Estimates, from a fitted model

The ML-estimated C_11 of Tm2Ti2Hg3O10 equals 136 GPa.
The ML-estimated C_11 of LaGa equals 62 GPa.